- Sr2PdTiO6 [R3m]: ML-DFT-r2SCAN predicted direct-gap volume deformation potential aV -2.85 eV
- LuNiO2F [P4mm]: ML-DFT-r2SCAN sum of IR intensities 2572 km/mol